Machine-learning estimates, not calculations

| crystal | space group | system | functional | migration barrier [eV] |
|---|---|---|---|---|
| Si | - | interstitial Ge (Ge_i) diffusion, 1+ charge state | ML-r2SCAN | 0.68 |
| BAs | F-43m | interstitial Ta (Ta_i) diffusion, zinc-blende, 2+ charge state | surrogate HSE06 | 2.67 |